These calculated values have been blurred a little, so none is exact.

Turning to Imma Zn2SnO4(010) [spinel (110)] deposited on P3121 Te(10-10), the approximate r2SCAN+rVV10 with HSE06 band edges CBM of Zn2SnO4 relative to Te amounts to about 0.0 eV.
Turning to O in Ta at 400 K, the approximate r²SCAN grain-boundary segregation free energy ΔG_seg amounts to -1.6 eV.
If approximate r2SCAN+rVV10 with HSE06 band edges is used for Pnma MgB4(101) deposited on R3m GeTe(11-20), the resulting CBM of MgB4 relative to GeTe is about 0.15 eV.
The approximate r²SCAN result for the diffusion activation energy Q of diffusion of Ru-site Zn via Ru vacancies in hcp Ru is 4.8 eV.
For interstitial Ni diffusion in wurtzite BeO (charge state 0), the approximate HSE migration barrier within the (0 0 1) plane is about 0.4 eV.
For a system consisting of Bi in place of As at the interface of Al0.25Ga0.75As on GaAs(001) (1.56×10¹⁴ per cm²), the approximate HSE energy of segregation to the interface from within GaAs is about 0.1 eV.
Modelling WSSe/TeO2 bilayer (remark: this method failed a lab check: barrier for holes) with approximate r2SCAN+rVV10 with HSE06 band edges, one finds that the VBM of TeO2 relative to WSSe is -1.84 eV.
The approximate r2SCAN+rVV10 with HSE06 band edges number for the CBM of Bi2Al4O9 relative to SrO2 of Pbam Bi2Al4O9(001) deposited on I4/mmm SrO2(001) is about -0.74 eV.
Checked the approximate r²SCAN migration barrier within the (0 0 1) plane for interstitial Sb diffusion in wurtzite GaN (charge state +3) (remark: In r2SCAN another form that isn't compact lies up to 0.1 eV below the one that the barrier counts from) and got 1.6 eV.
Property: metastable double acceptor level (−1/−2) above E_v; system: the Mg_Ga–H_i pair in zincblende GaP (#216); approximate r²SCAN value: about 1.1 eV.
The approximate HSE number for the energy of segregation to the interface from within Si0.5Ge0.5 of interstitial Na at the Si0.5Ge0.5/Si(001) interface (1.69 × 10¹⁴ atoms per square centimeter) (remark: the alloy is an ordered stand-in) is 0.06 eV.
